Estimated by a model fitted to DFT

Formula  Method  Remark  Separation work [J/m^2]
cubic ZrO₂(111)/rhombohedral Bi₂GeTe₄(0001)  ML-r2SCAN+rVV10  -  0.33
cubic TaC(100)/rhombohedral Bi₄Te₃(01-15)  ML-r2SCAN+rVV10  this method failed a lab check: work of separation  1
R-3c LaAlO3(0001) on P42/mnm MgF2(101)  ML-r2SCAN+rVV10  -  1.28
orthorhombic PtSi(100)/tetragonal CuAu(001)  ML-r2SCAN+rVV10  -  3.41
hexagonal MoN(11-20)/trigonal PtSe₂(0001)  ML-r2SCAN+rVV10  -  1.31
P63mc AlN(10-10) on P4/mmm K2PdCl4(111)  ML-r2SCAN+rVV10  -  0.54
bcc Nb(110)/orthorhombic Pd₂B(101)  ML-r2SCAN+rVV10  -  4.17
orthorhombic V₃B₄(001)/rhombohedral KNdTe₂(10-14)  ML-r2SCAN+rVV10  this method failed a lab check: work of separation  1.54
cubic RuAl(100)/cubic TiNiSn(110)  ML-r2SCAN+rVV10  this method failed a lab check: work of separation  4.66
Fd-3m Si(110) on Pm-3m Ca3SnO(110)  ML-r2SCAN+rVV10  -  1.68
Pm-3m NiAl(110) on Fm-3m Co2FeAl(111)  ML-r2SCAN+rVV10  -  3.38
rhombohedral InSe(0001)/trigonal CaZn₂P₂(0001)  ML-r2SCAN+rVV10  -  0.45